ordered AlZn1.75Cd0.25AsS2 (P4bm, No. 100) / ML-r2SCAN meta-GGA / effective hole mass 0.64 m₀
Si2As2O7 (P-1, No. 2) / ML-r2SCAN meta-GGA / effective hole mass 9.7 m₀